orthorhombic Mg<sub>2</sub>AsO<sub>2</sub>(CuO<sub>3</sub>) (space group #55)
functional: ML-HSE
electronic permittivity: 3.18

monoclinic ScNbO<sub>4</sub>(110)/AlSe(0001) [P-6m2] interface
functional: ML-r2SCAN+rVV10 with HSE06 band edges
valence offset (film less substrate): -2.51 eV

GaSb/In0.25Al0.75As on GaAs0.375Sb0.625(110)
functional: ML-HSE06 with spin–orbit coupling
remark: this method failed a lab check
hole barrier from the first layer into the second: 1.16 eV

rhombohedral Ta<sub>4</sub>RuGa<sub>7</sub> (space group #166)
functional: ML-r²SCAN
bulk modulus: 177 GPa

hexagonal Si<sub>3</sub>As<sub>2</sub>O<sub>9</sub> (space group #176), (21-31) surface, from the bulk band edges
functional: ML-HSE
ionization potential: 7.76 eV

tetragonal Hf<sub>3</sub>ZrTc<sub>2</sub> (space group #123), (1 1 2) surface
functional: an ML model of the study of adsorption in HSE06+D4 (starting from r2SCAN's structures)
adsorption energy of CO by HSE06+D4: -3.51 eV

monoclinic C<sub>16</sub>H<sub>32</sub>N<sub>2</sub>O<sub>9</sub> (space group #5), calculated at 300 K
functional: ML-r2SCAN+rVV10
isotopically pure lattice thermal conductivity: 1.46 W/(m K)

tetragonal AgInSe<sub>2</sub>(101) with a hexagonal ScB<sub>2</sub>(10-11) overlayer
functional: ML-r2SCAN+rVV10
remark: this method failed a lab check
work of separation: 1.64 J/m²

monoclinic Cs<sub>2</sub>K<sub>4</sub>Cu<sub>3</sub>Pt<sub>6</sub>O<sub>18</sub> (space group #12)
functional: ML-r²SCAN
hole mass: 7.7 m_e

monoclinic SrCa<sub>3</sub>P<sub>2</sub>RuO<sub>11</sub> (space group #12), calculated at 300 K
functional: ML-r²SCAN
isotopically pure lattice thermal conductivity: 1.94 W/(m K)

Ca6Pt2N (space group C2/m)
functional: ML-r²SCAN
formation energy: -0.75 eV per atom

orthorhombic CaMgRh<sub>2</sub>O<sub>5</sub> (space group #63)
functional: ML-HSE
predicted band gap: 2.98 eV

Ca2VZn6 (space group P6/mmm)
functional: ML-r²SCAN
formation energy: -0.18 eV per atom

amorphous Zr0.7Sn0.3O2 on 4H-SiC
functional: ML-r2SCAN with hybrid band edges
remark: a learned potential made the glass; this method failed a lab check
electron barrier: -0.29 eV

monoclinic Ba<sub>2</sub>TaGa<sub>4</sub>Ge<sub>3</sub>Pd<sub>7</sub>Au (space group #6)
functional: ML-r²SCAN
formation energy: -0.59 eV per atom

Ti(SO4)(OH)2 (space group P-1), interstitial O, in the growth that favours it most
functional: ML-r2SCAN with HSE06 band edges
remark: further charges may be stable
formation energy with Fermi level in mid gap: 2.46 eV

cubic KZnF<sub>3</sub>(110)/trigonal BaMg<sub>2</sub>Bi<sub>2</sub>(0001) interface, fit 2
functional: ML-r2SCAN+rVV10 with HSE06 band edges
valence offset (film less substrate): -5.39 eV

Nb dissolved in Co (hcp) at 800 K
functional: ML-r²SCAN
free energy of segregation to grain boundaries: -0.48 eV

MgBe2B2 (space group P-3m1)
functional: ML-r2SCAN+rVV10, quasi-harmonic to first order
mean linear thermal expansion at 300 K by r2SCAN: 11.4 10⁻⁶/K

P6222 TaGe2(10-10) on Fm-3m Li3Sb(110), fit 2
functional: ML-r2SCAN+rVV10 with HSE06 band edges
remark: this method failed a lab check
electron barrier: 0.57 eV

non-crystalline Sc-Si-Y-O-N (cation ratio Sc:Si:Y = 54:40:6, N/(N+O) = 0.17)
functional: ML-r²SCAN
remark: a learned potential made the glass
predicted gap with tail states: 3.44 eV

4H-SiC(0001) contacted by TiNi<sub>2</sub>Ga
functional: ML-r2SCAN with HSE06 band edges
remark: this method failed a lab check
electron barrier: 1.05 eV

K<sub>0.5</sub>Ag<sub>0.5</sub>NbO<sub>3</sub>–KTaO<sub>3</sub> heterointerface on a (001) PbHf<sub>0.75</sub>Sn<sub>0.25</sub>O<sub>3</sub> substrate
functional: an ML model of a dielectric-dependent hybrid with spin–orbit coupling
remark: this method failed a lab check
electron barrier from the first layer into the second: 0.52 eV

LaPu4Co3 (space group P-6m2)
functional: ML-r²SCAN
plasma frequency: 1.85 eV